Compound  Space group  Theory  Estimated band gap [eV]
orthorhombic NiTiVSe₄  Imma  ML-r2SCAN  0.00